Rough figures, taken from calculations and perturbed at random

approximate HSE06 gives Lu in place of one Hf atom next to Sr in place of one Hf atom in monoclinic HfO2 (remark: the host may rearrange around Lu_Hf–Sr_Hf(0); the host may rearrange around Lu_Hf–Sr_Hf(-1)) a thermodynamic 0/-1 level above the valence band of 0.59 eV. approximate HSE06 gives a Hf atom occupying a Zr site paired with a Ti_Zr substitution in monoclinic ZrO2 in P21/c a +1/0 ionization level above the VBM of 0.34 eV. approximate HSE06 gives a Ge_Al substitution in α-Al2O3 a ε(+1/-1) above the valence band maximum of 5.85 eV. approximate HSE06 predicts that B on Si's site next to a vacancy of Si in 3C-SiC in F-43m (remark: B_Si–v_Si(0) can rearrange into a lower defect; B_Si–v_Si can rearrange into a lower defect) has a thermodynamic 0/-1 level above the valence band of 1.49 eV.